Surrogate-model predictions for real and hypothetical materials (not simulated directly)

Formula & Space group & Method & Result \\
\hline
Se5MoFe4 & P4/mmm, tetragonal & ML-r2SCAN & rms electron group velocity at EF 2.16 ×10⁵ m/s \\
beta-CaAlF5 & - & ML-r2SCAN & vibrational energy at 0 K 61.0 meV per atom \\